Estimates from a network trained on simulations

As4Se8Si (P1, No. 1) was studied in ML-r2SCAN+rVV10 shifted to the HSE06 gap, where its energy at which direct absorption first reaches 10 per micrometre equals 2.25 eV. Within ML-r2SCAN shifted to the HSE06 gap, CaCu2Ni2O6Zn (P4/mmm, No. 123) is found to have an energy at which direct absorption first reaches 10 per micrometre of 3.12 eV. Cs2CaU2O7 (I4/mmm) was studied in ML-r2SCAN+U shifted to the HSE06 gap, where its energy at which direct absorption first reaches 10 per micrometre equals 5.37 eV. F12N7Si8Te (Cc, No. 9) was studied in ML-r2SCAN+U shifted to the HSE06 gap, where its energy at which direct absorption first reaches 10 per micrometre equals 2.92 eV. Within ML-r2SCAN shifted to the HSE06 gap, Bi2Li2S6Zr (C2/m, No. 12) is found to have an energy at which direct absorption first reaches 10 per micrometre of 2.71 eV. Within ML-r2SCAN shifted to the HSE06 gap, LiIn2AgS2 (Pna21) is found to have an energy at which direct absorption first reaches 10 per micrometre of 2.04 eV. H12N3NaO3P20 (P-1, No. 2) was studied in ML-r2SCAN+rVV10 shifted to the HSE06 gap, where its energy at which direct absorption first reaches 10 per micrometre equals 3.59 eV. Within ML-r2SCAN+rVV10 shifted to the HSE06 gap, CsIrLiNa (P-3m1, No. 164) is found to have an energy at which direct absorption first reaches 10 per micrometre of 1.95 eV. O7RhSeY (P1, No. 1) was studied in ML-r2SCAN shifted to the HSE06 gap, where its energy at which direct absorption first reaches 10 per micrometre equals 2.23 eV. Within ML-r2SCAN+rVV10 shifted to the HSE06 gap, LaSeTeTl (R-3m, No. 166) is found to have an energy at which direct absorption first reaches 10 per micrometre of 2.76 eV. Sb2O(CO4)(TeO3) (Cmce) was studied in ML-r2SCAN shifted to the HSE06 gap, where its energy at which direct absorption first reaches 10 per micrometre equals 4.63 eV. Within ML-r2SCAN shifted to the HSE06 gap, CsF6NaPb (P312, No. 149) is found to have an energy at which direct absorption first reaches 10 per micrometre of 6.14 eV. Cs2O13W4 (P2221, No. 17) was studied in ML-r2SCAN shifted to the HSE06 gap, where its energy at which direct absorption first reaches 10 per micrometre equals 4.53 eV. Ba6Bi3Co (P21/c, No. 14) was studied in ML-r2SCAN shifted to the HSE06 gap+SOC, where its energy at which direct absorption first reaches 10 per micrometre equals 1.18 eV. Within ML-r2SCAN+rVV10 shifted to the HSE06 gap, TcC3O3Cl (I-43m) is found to have an energy at which direct absorption first reaches 10 per micrometre of 4.36 eV. Within ML-r2SCAN+rVV10 shifted to the HSE06 gap, Ca3AsBr2F (P4/mmm) is found to have an energy at which direct absorption first reaches 10 per micrometre of 3.32 eV. Hg14H11ClO2 (P-1) was studied in ML-r2SCAN+rVV10 shifted to the HSE06 gap, where its energy at which direct absorption first reaches 10 per micrometre equals 2.28 eV. Within ML-r2SCAN+rVV10 shifted to the HSE06 gap, K2LiS4Sb (I-42m, No. 121) is found to have an energy at which direct absorption first reaches 10 per micrometre of 3.89 eV. Within ML-r2SCAN+rVV10 shifted to the HSE06 gap, TeMo2O7(O3) (P21/m) is found to have an energy at which direct absorption first reaches 10 per micrometre of 3.75 eV. Within ML-r2SCAN+U shifted to the HSE06 gap, CuSnP2O7 (C2) is found to have an energy at which direct absorption first reaches 10 per micrometre of 2.65 eV. Br3ClH2Pu2 (P3m1, No. 156) was studied in ML-r2SCAN+rVV10 shifted to the HSE06 gap, where its energy at which direct absorption first reaches 10 per micrometre equals 3.90 eV. Within ML-r2SCAN+rVV10 shifted to the HSE06 gap, Ca2ZrSe4 (Pbam) is found to have an energy at which direct absorption first reaches 10 per micrometre of 2.60 eV. Within ML-r2SCAN+rVV10 shifted to the HSE06 gap, C11H8Br2 (P21, No. 4) is found to have an energy at which direct absorption first reaches 10 per micrometre of 3.85 eV. CdIn2S2Se2 (C2, No. 5) was studied in ML-r2SCAN+rVV10 shifted to the HSE06 gap, where its energy at which direct absorption first reaches 10 per micrometre equals 3.19 eV. Within ML-r2SCAN shifted to the HSE06 gap, CI6Na2O18 (P3, No. 143) is found to have an energy at which direct absorption first reaches 10 per micrometre of 4.26 eV. Tl2USe3 (C2/m) was studied in ML-r2SCAN+rVV10 shifted to the HSE06 gap, where its energy at which direct absorption first reaches 10 per micrometre equals 2.79 eV. Na4CeW4O16 (I41/a) was studied in ML-r2SCAN shifted to the HSE06 gap, where its energy at which direct absorption first reaches 10 per micrometre equals 4.26 eV. Within ML-r2SCAN shifted to the HSE06 gap, Ca5AgO6 (C2/m) is found to have an energy at which direct absorption first reaches 10 per micrometre of 1.81 eV. BaNaO2 (C2/m, No. 12) was studied in ML-r2SCAN shifted to the HSE06 gap, where its energy at which direct absorption first reaches 10 per micrometre equals 5.14 eV. Within ML-r2SCAN+rVV10 shifted to the HSE06 gap, Rb2S5 (C2/m, No. 12) is found to have an energy at which direct absorption first reaches 10 per micrometre of 3.06 eV. Within ML-r2SCAN+rVV10 shifted to the HSE06 gap, Cl6Cs2InRb (Fm-3m, No. 225) is found to have an energy at which direct absorption first reaches 10 per micrometre of 6.10 eV. Within ML-r2SCAN shifted to the HSE06 gap, CdFe2La2O11Zn4 (P21, No. 4) is found to have an energy at which direct absorption first reaches 10 per micrometre of 4.27 eV.